A fitted model's guesses for possibly hypothetical materials (not calculations).

Calculations on the (10-1) facet of triclinic C30H28N2S16 in No. 2 with ML-DFT (r2SCAN) yield a valence band maximum below the vacuum level of 4.40 eV.

With ML-DFT (r2SCAN), we obtain for the (001) facet of monoclinic BaSO3 in No. 11 a valence band maximum below the vacuum level of 5.54 eV.

Calculations on the (100) facet of cubic Cu3NbS4 in No. 215 with ML-DFT (r2SCAN) yield a valence band maximum below the vacuum level of 4.74 eV.

With ML-r2SCAN+rVV10, we obtain for the (010) facet of orthorhombic MgBe2Se3 in No. 36 a valence band maximum below the vacuum level of 6.44 eV.

With ML-DFT (r2SCAN), we obtain for the (102) facet of orthorhombic LiCdAsP2 in No. 24 a valence band maximum below the vacuum level of 4.66 eV.

With ML-DFT (r2SCAN), we obtain for the (001) facet of orthorhombic BaMgH4 in No. 62 a valence band maximum below the vacuum level of 5.13 eV.

Calculations on the (100) facet of orthorhombic FeO(NO3) in No. 33 with ML-r2SCAN+U+rVV10 yield a valence band maximum below the vacuum level of 7.98 eV.

With ML-DFT (r2SCAN), we obtain for the (010) facet of monoclinic CsAlS2 in No. 15 a valence band maximum below the vacuum level of 4.82 eV.